| crystal | space group | case | theory | remark | result |
|---|---|---|---|---|---|
| hexagonal cobalt (0001)/tin selenide (010) [Cmcm] | - | - | ML-r2SCAN+rVV10 with HSE06 band edges | this method failed a lab check | barrier height Φ_Bn -0.02 eV |
| amorphous Ge34As17Si12S37 | - | - | ML-r2SCAN+rVV10 | a learned potential made the glass | density 3.56 g cm⁻³ |
| GaAg7Te2Au2S4 (001) | P1 | - | ML-r2SCAN+rVV10 | - | E_vac − E_VBM 5.47 eV |
| NbPtSi/zinc selenide (110) | - | - | ML-r²SCAN | - | interface energy per unit area 1.41 J/m^2 |
| amorphous Si53Y25W13Al9 oxide | - | - | ML-r2SCAN+rVV10 | a learned potential made the glass | ΔE_f -3.07 eV/atom |
| cubic sodium (110)/hexagonal molybdenum diselenide (0001) | - | - | ML-r2SCAN+rVV10 | this method failed a lab check | separation work 0.59 J/m^2 |
| MgGa2TeO6 (110) | C2/c | from the bulk band edges | ML-HSE | - | E_vac − E_VBM 7.51 eV |
| LaNi2Ga2 | I4/mmm | - | ML-r²SCAN | without LO-TO splitting | ω_max(Γ) 219 cm-1 |
| Cd0.0625Mg0.9375S0.5625Se0.125Te0.3125/In0.25Al0.1875Ga0.5625As0.875Sb0.125 on InP(001) | - | - | ML-HSE06 with spin–orbit coupling | this method failed a lab check | valence band step from In0.25Al0.1875Ga0.5625As0.875Sb0.125 to Cd0.0625Mg0.9375S0.5625Se0.125Te0.3125 -1.16 eV |
| SrAu2O4 | I4_1/a | chlorine-for-oxygen substitution | ML-r2SCAN with HSE06 band edges | further charges may be stable | E(1+/0) - E_VBM 2.49 eV |
| amorphous Sb20Si80 | - | - | ML-r2SCAN with HSE06's shift | a learned potential made the glass; this method failed a lab check | predicted optical band gap E_g from the Tauc plot 0.96 eV |
| cubic barium fluoride (111)/rubidium phosphide (0001) [P6_3/mmc] | - | - | ML-r2SCAN+rVV10 | this method failed a lab check | separation work 0.25 J/m^2 |
| Ti4V | Fmmm | (110) surface | ML-r²SCAN | - | specific surface energy 1.99 J/m^2 |
| Rh2VSi | Fm-3m | neutral vacancy on the rhodium sublattice, μ_Rh at the Rh-rich limit | ML-r²SCAN | - | formation enthalpy 0.88 eV |
| cobalt distannide/c-BN (110) | - | - | ML-r²SCAN | - | interface energy per unit area 3.41 J/m^2 |
| YRu3Ge2 | P6/mmm | - | ML-r²SCAN | - | bulk modulus 184 GPa |